Estimates for ideal, clean interfaces

[ML-r2SCAN+rVV10] diplatinum silicide (112)/β-W(110) interface: work of separation = 4.3 J/m²
[ML-r2SCAN+rVV10] dicopper tin trisulfide (010)/BaSiN2(010) interface: work of separation = 0.72 J/m²
[ML-r2SCAN+rVV10] palladium monosilicide (011)/aluminum phosphide (100) interface (remark: this method failed a lab check: work of separation): work of separation = 1.87 J/m²
[ML-r2SCAN+rVV10] CuAu(101) on Ti2N(101) (anti-rutile structure) (remark: this method has passed no lab check, and failed one on pairs that react): work of separation = 2.79 J/m²